Machine-learning estimates, not calculations

Within ML-r2SCAN+rVV10, a tetragonal SrO2(001)/trigonal Hf2N2S(01-11) stack is found to have a work of separation per unit area of 0.9 J m-2.
an orthorhombic InS(100)/orthorhombic Sc2Te3(001) stack was studied in ML-r2SCAN+rVV10, where its work of separation per unit area equals 0.6 J m-2.